Output of a DFT surrogate for possibly hypothetical materials (not first-principles results):

1. ordered Mg$_{1.5}$Cd$_{1.5}$W in R3m, No. 160: ML-r2SCAN bulk modulus K 84 GPa
2. ScSi$_{3}$N$_{5}$ in P$\bar{1}$, No. 2, native Si interstitial (Si$_{i}$), growth conditions most conducive to defect formation: ML-r2SCAN with HSE06 band edges (remark: further charges may be stable) formation energy for E$_{F}$ in the middle of the band gap 3.53 eV
3. NaIrBi in P4/nmm, No. 129: ML-r2SCAN, quasi-harmonic to first order mean linear thermal expansion coefficient at 300 K from r2SCAN 21.4 10⁻⁶/K
4. RuOS in P21/c: ML-r2SCAN+rVV10 bulk modulus K 222 GPa
5. HfGa$_{12}$Se$_{2}$O$_{23}$ in P2$_{1}$/m, No. 11: ML-HSE06 electronic contribution to the dielectric constant 3.67
6. Mg(0001) on In2O3(110) (bixbyite structure): ML-r2SCAN+rVV10 (remark: this method failed a lab check) work of separation 2.02 J m⁻²
7. Ba$_{0.5}$Pb$_{0.5}$Hf$_{0.5}$Ti$_{0.5}$O$_{3}$/Ba$_{0.5}$Pb$_{0.5}$SnO$_{3}$ heterojunction on a (001) SrZr$_{0.5}$Hf$_{0.5}$O$_{3}$ substrate: an ML model of a dielectric-dependent hybrid with spin–orbit coupling (remark: this method failed a lab check) conduction-band offset (Ba$_{0.5}$Pb$_{0.5}$SnO$_{3}$ minus Ba$_{0.5}$Pb$_{0.5}$Hf$_{0.5}$Ti$_{0.5}$O$_{3}$) -1.15 eV
8. amorphous La54Fe46 oxide: ML-r2SCAN+rVV10 (remark: a learned potential made the glass) volumetric mass density 5.90 g/cm3
9. orthorhombic P$_{2}$O$_{5}$(100) contacted by cubic TaC(100): ML-r2SCAN+rVV10 with HSE06 band edges (remark: this method failed a lab check) n-type Schottky barrier height 0.49 eV
10. Ba$_{2}$CaGa$_{2}$As$_{4}$ in C2/m, No. 12, absolute temperature 300 K: ML-r2SCAN+rVV10 phonon thermal conductivity of the isotopically pure crystal 2.13 W/m·K
11. Th$_{5}$As$_{4}$Se in Immm, No. 71: ML-HSE06 predicted E$_{gap}$ 0.00 eV
12. Ca$_{2}$Mn$_{2}$(CN$_{2}$)N$_{2}$ in Pnma, No. 62: ML-GW (G₀W₀@r2SCAN) predicted E$_{gap}$ 1.52 eV